Estimates, from a fitted model

Columns: ML-estimated linear thermal expansion coefficient [10⁻⁶/K]; ML-estimated elastic modulus [GPa]; ML-estimated highest phonon frequency [cm⁻¹]; ML-estimated fusion temperature [K]
I-4 AgGaGeTe4: 10.7, 42.8, 233, 867
ZrRu0.037Te0.703O0.14: 11.5, 115, 364, 1986
Zn2O: 14.6, 67, 467, 1158
Ta0.8Nb0.2: 6.8, 168, 193, 2968
P312 CeO6RuSi: 6.3, 173, 846, 1646
Pb0.74Cd0.26Te: 20.2, 54, 71.2, 1079
Pr5LuCuO10: 10.8, 163, 620, 2081
CBiBrO3: 20.3, 54, 1443, 876
Mg2MnO4: 8.8, 202, 679, 1965
YP2: 10.1, 127, 414, 1713
LiTl3Bi3O4F11: 20.2, 60, 616, 874
Ca0.08Y2.92GaO6: 10.1, 175, 689, 2291
GaClO: 15.5, 53, 770, 1004
Pb6SiTe10: 19.7, 35.1, 281, 874
MnCl2(H2O)6: 24.2, 28.4, 3343, 529
AlTi6GeC4: 9.2, 311, 685, 2478